Learned estimates of DFT results for possibly hypothetical materials (not first-principles results)

crystal  symmetry  theory  remark  result
BaLaGaTiO6  F-43m  ML-r2SCAN meta-GGA  without LO-TO splitting  highest zone-center phonon frequency 767 cm-1
amorphous Re58Si42 oxynitride with 38% N  -  ML-r2SCAN meta-GGA  a learned potential made the glass  formation energy -1.83 eV/atom